Machine-learning estimates, not calculations

Within surrogate r²SCAN+rVV10, Pm-3m NbIr3(100) on I-42m Cu2ZnGeSe4(101) (remark: this method failed a lab check: work of separation) is found to have a work per unit area to separate the interface into two free surfaces of 2.97 J m-2.